Surrogate-model predictions for materials that may not exist (not calculations).

formula; symmetry; theory; remark; result
Zn₂La₂O₃Te₂; I4/mmm, No. 139; ML-HSE06; -; estimated band gap 1.81 eV
amorphous Ta₀.₉₃Hf₀.₀₄Ga₀.₀₃ alloy; -; ML-r2SCAN; a learned potential made the glass; formation energy E_f 0.17 eV/atom
Sn₂K₂Se₃(110) surface; P2₁3, No. 198; ML-r2SCAN; -; ionization potential (IP) 4.27 eV
Tl3As2PH3S9; P-1; ML-r2SCAN and r2SCAN+rVV10; -; static dielectric constant ε_0 13.6
Al₂SnO₄; P23, No. 195; ML-HSE06; -; high-frequency relative permittivity 3.22
SnMgY₂O₆; R3, No. 146; ML-HSE06; -; estimated band gap 5.50 eV
Li(110)–N-terminated TaN(112̄1) (ε-TaN type) interface; -; ML-r2SCAN+rVV10; this method failed a lab check; work of separation W_sep 2.40 J/m^2
IrRhNi₆; P6̄m2, No. 187; ML-r2SCAN; -; room-temperature resistivity 12.7 μΩ·cm
interface of MgS₀.₆₂₅Se₀.₂₅Te₀.₁₂₅ with In₀.₃₁₂₅Al₀.₁₈₇₅Ga₀.₅As₀.₅Sb₀.₅, coherently strained to (110)-oriented InP; -; ML-HSE06+SOC; this method failed a lab check; valence-band offset (MgS₀.₆₂₅Se₀.₂₅Te₀.₁₂₅ minus In₀.₃₁₂₅Al₀.₁₈₇₅Ga₀.₅As₀.₅Sb₀.₅) -2.00 eV
ReFe₃Te₅As; P2₁/c, No. 14; ML-r2SCAN; -; E_f -0.05 eV/atom
Ni₂Si(100)/SrO(100); -; ML-r2SCAN+rVV10; this method failed a lab check; work of separation W_sep 1.61 J/m^2
MoMg₃O₆(110) surface; Cmc2₁, No. 36; an ML model of the study of adsorption in HSE06+D4 (starting from r2SCAN's structures); -; hydrogen adsorption energy E_ads at the HSE06-D4 level -0.54 eV
amorphous silicon magnesium lanthanum oxynitride (Si₀.₉₃Mg₀.₀₄La₀.₀₃O₁.₂₂₈N₀.₄₇₈); -; an ML model of a learned potential; -; density (d) 2.68 g/cm^3
BeO(112̄0)/LaYO₃(001); -; ML-r2SCAN+rVV10; this method failed a lab check; work of separation W_sep 1.80 J/m^2
Fe₂Na₂K₆Br₉Cl₃; P3̄1m, No. 162; ML-r2SCAN+U; -; effective hole mass 20.8 m₀
Zn₂AgF₅; Cmcm, No. 63; ML-r2SCAN; -; E_f -2.20 eV/atom